Estimates for ideal, clean interfaces

Calculations on Sb(0001) on IrO2(100) (rutile structure) with ML-predicted r2SCAN+rVV10 (remark: this method has passed no lab check, and failed one on pairs that react) yield a W$_{sep}$ of 1.33 J/m2.
Calculations on rhombohedral calcium stannate (10$\bar{1}$4) with an orthorhombic SRO (100) overlayer with ML-predicted r2SCAN+rVV10 (remark: this method failed a lab check: work of separation) yield a W$_{sep}$ of 1.92 J/m2.
Calculations on monoclinic lead sesquioxide (10$\bar{2}$) with an orthorhombic germanium selenide (100) overlayer with ML-predicted r2SCAN+rVV10 yield a W$_{sep}$ of 0.77 J/m2.
Calculations on tetragonal copper aluminum ditelluride (103) with a cubic scandium arsenide (100) overlayer with ML-predicted r2SCAN+rVV10 (remark: this method failed a lab check: work of separation) yield a W$_{sep}$ of 0.43 J/m2.
With ML-predicted r2SCAN+rVV10, we obtain for tetragonal diplatinum silicide (101) with a cubic BaMoO$_3$ (110) overlayer a W$_{sep}$ of 1.24 J/m2.
Calculations on titanium disilicide (111) (C54 structure) covered by titanium aluminide (101) with ML-predicted r2SCAN+rVV10 (remark: this method has passed no lab check, and failed one on pairs that react) yield a W$_{sep}$ of 3 J/m2.
With ML-predicted r2SCAN+rVV10, we obtain for silica (110) [I$\bar{4}$2d] with a cubic rhodium (110) overlayer (remark: this method failed a lab check: work of separation) a W$_{sep}$ of 1.97 J/m2.
With ML-predicted r2SCAN+rVV10, we obtain for orthorhombic SrSi$_6$N$_8$ (100) with a cubic iridium (111) overlayer (remark: this method failed a lab check: work of separation) a W$_{sep}$ of 2.67 J/m2.